Approximate values from a learned model for materials that may not exist

Li6ZnO4 (lithium zinc oxide) (Cmcm)
functional: ML-r²SCANh
remark: without LO-TO splitting
ω_max(Γ): 692 cm⁻¹

CaC2O4 (calcium oxalate) (P2_1/c)
functional: ML-DFT-r2SCAN
remark: without LO-TO splitting
ω_max(Γ): 1735 cm⁻¹